# Surrogate-model predictions

We ran ML-DFT-r2SCAN on trigonal Mn3Ni2Rh (P-3m1) and found that its imaginary part of the interband dielectric function at 1.25 eV is 21.0.

When orthorhombic RbLiAmO3 (Cmcm) is calculated with ML-DFT-r2SCAN, the imaginary part of the interband dielectric function at 1.25 eV is 1.73.

We ran ML-DFT-r2SCAN on tetragonal Cu6TiNbSe8 (P-42m) and found that its imaginary part of the interband dielectric function at 1.25 eV is 0.64.

We ran ML-DFT-r2SCAN on La7Rh6 (P63/m) and found that its imaginary part of the interband dielectric function at 1.25 eV is 29.2.